| compound | symmetry | method | elastic constant (C12) [GPa] |
|---|---|---|---|
| Mo2VNb | #123 | ML-r2SCAN | 150 |